Estimated by a model fitted to DFT

film of Zn(0001) (P63/mmc) on NbRh3(100) (Pm-3m)
functional: surrogate r2SCAN+rVV10
work of separation: 3.7 J/m2